Estimates from a network trained on simulations for materials that may not exist (not simulated directly):

Crystal; Space group; Theory; Shear elastic modulus [GPa]
DyRhSi; Cmmm; ML-r²SCAN; 70
CaAlGeF; P4/nmm; ML-r²SCAN; 35.0